| Compound | Theory | Remark | Result |
|---|---|---|---|
| amorphous 46Ta₂O₅–54WO₃ (mol%) | ML-r2SCAN+rVV10 | a learned potential made the glass | mass per unit volume 6.52 g/cc |
| film of Ca(111) on wurtzite-structured BeO(101̄0) | ML-r2SCAN+rVV10 with HSE06 band edges | - | electron barrier height 3.90 eV |